Machine-learning estimates, not calculations

{"formula": "monoclinic HfO2", "sg": "P21/c", "case": "Mg on Hf's site next to Te on O's site", "xc": "surrogate HSE", "pair binding energy (neutral defects, isolated defects minus complex) [eV]": 3.95}